These calculated values have been blurred a little, so none is exact

- Y3Al5O12 [Ia-3d], C diffusing interstitially, garnet, charge state +4: approximate HSE06 three-dimensional migration energy 2.02 eV
- InP, diffusion of In-site Sn via In vacancies, charge state -2: approximate HSE06 three-dimensional migration energy 2.2 eV
- GeO2 [P42/mnm], Cr diffusing interstitially, rutile, charge state +3, unpaired electrons: 3: approximate r2SCAN migration energy barrier along the [1 0 0] direction 2.17 eV
- YOF [R-3m], In migration by the interstitial mechanism, rhombohedral, charge +3: approximate r2SCAN (remark: r2SCAN's barrier changed by +0.36 eV from the smaller supercell to the larger, so it may not be converged in the cell's size; In r2SCAN the search met a form with two or more host atoms on other elements' sites, 3.2 eV under the path's top; The lowest form's or the saddle's largest moves, in the smaller cell and then in HSE06, add up to over 0.8 Å, so HSE06's value is less sure) (0 0 1) in-plane migration barrier 3.68 eV